orthorhombic Rh2O3(100)/hexagonal CrSi2(10-10) interface by ML-r2SCAN+rVV10 with HSE06 band edges => barrier height for holes going from the film to the substrate -1.1 eV
orthorhombic LaAsTe(100)/cubic CaS(100) interface by ML-r2SCAN+rVV10 with HSE06 band edges => barrier height for holes going from the film to the substrate 2.4 eV
monoclinic Ba2Bi2O5(100)/tetragonal Ba2ZrO4(001) interface by ML-r2SCAN+rVV10 with HSE06 band edges => barrier height for holes going from the film to the substrate 0.2 eV
R-3m Sr2NI(0001) on P63mc CdS(11-20) by ML-r2SCAN+rVV10 with HSE06 band edges => barrier height for holes going from the film to the substrate 0.5 eV
P63/mmc InGaO3(11-20) on P63/mmc SrCuAs(10-10), fit 2 by ML-r2SCAN+rVV10 with HSE06 band edges => barrier height for holes going from the film to the substrate -3.6 eV
cubic NaCl(110)/trigonal SiO2(10-11) interface, lattice match 2 by ML-r2SCAN+rVV10 with HSE06 band edges => barrier height for holes going from the film to the substrate 1.3 eV
orthorhombic GeS(100)/GaSe(0001) (P6_3/mmc) interface by ML-r2SCAN+rVV10 with HSE06 band edges => barrier height for holes going from the film to the substrate 0.4 eV
cubic InAs(110)/hexagonal MoS2(0001) interface by ML-r2SCAN+rVV10 with HSE06 band edges => barrier height for holes going from the film to the substrate 0.5 eV
tetragonal PrOBr(001)/tetragonal CuGaSe2(110) interface by ML-r2SCAN+rVV10 with HSE06 band edges (remark: 4f levels left out) => barrier height for holes going from the film to the substrate -2.1 eV
cubic NaBr(100)/rhombohedral CaCN2(11-20) interface by ML-r2SCAN+rVV10 with HSE06 band edges => barrier height for holes going from the film to the substrate -1.3 eV
F-43m BAs(100) on Pnma Sb2Se3(101) by ML-r2SCAN+rVV10 with HSE06 band edges => barrier height for holes going from the film to the substrate 0.6 eV
trigonal BaZnO2(10-10)/hexagonal BaAgP(0001) interface by ML-r2SCAN+rVV10 with HSE06 band edges => barrier height for holes going from the film to the substrate -3.1 eV
trigonal AgScSe2(0001)/cubic GeTe(100) interface, lattice match 3 by ML-r2SCAN+rVV10 with HSE06 band edges => barrier height for holes going from the film to the substrate -0.2 eV
orthorhombic Cu2ZnSiS4(010)/cubic ScPdSb(110) interface by ML-r2SCAN+rVV10 with HSE06 band edges => barrier height for holes going from the film to the substrate -1.7 eV
orthorhombic PdF4(110)/orthorhombic GeS(001) interface by ML-r2SCAN+rVV10 with HSE06 band edges => barrier height for holes going from the film to the substrate -1.7 eV
cubic KCl(110)/monoclinic Ga2O3(100) interface by ML-r2SCAN+rVV10 with HSE06 band edges => barrier height for holes going from the film to the substrate 0.0 eV
tetragonal La2O2Te(101)/tetragonal InGaAs2(100) [zincblende (110)] interface by ML-r2SCAN+rVV10 with HSE06 band edges => barrier height for holes going from the film to the substrate 0.3 eV
tetragonal ThOS(001)/orthorhombic ZrGeTe4(010) interface by ML-r2SCAN+rVV10 with HSE06 band edges => barrier height for holes going from the film to the substrate -1.8 eV
orthorhombic LaAsTe(101)/cubic KCl(100) interface by ML-r2SCAN+rVV10 with HSE06 band edges => barrier height for holes going from the film to the substrate 3.9 eV
rhombohedral Ge4As2Te7(0001)/trigonal SiO2(01-11) interface by ML-r2SCAN+rVV10 with HSE06 band edges => barrier height for holes going from the film to the substrate 4.4 eV
I4/m Ba2CaWO6(112) on F-43m BeTe(100) by ML-r2SCAN+rVV10 with HSE06 band edges => barrier height for holes going from the film to the substrate -3.4 eV
orthorhombic Ag3AsS4(010)/cubic PbS(110) interface, lattice match 2 by ML-r2SCAN+rVV10 with HSE06 band edges => barrier height for holes going from the film to the substrate -1.0 eV
cubic CdTe(110)/cubic BaZrO3(110) interface by ML-r2SCAN+rVV10 with HSE06 band edges => barrier height for holes going from the film to the substrate 2.2 eV
cubic NaCl(100)/cubic BeS(100) interface, lattice match 2 by ML-r2SCAN+rVV10 with HSE06 band edges => barrier height for holes going from the film to the substrate -2.9 eV